crystal & symmetry & theory & hole DOS effective mass [m_0] \\
\hline
orthorhombic Tl2Ba2O5 & Cmc21, no. 36 & ML-r2SCAN meta-GGA & 3.14 \\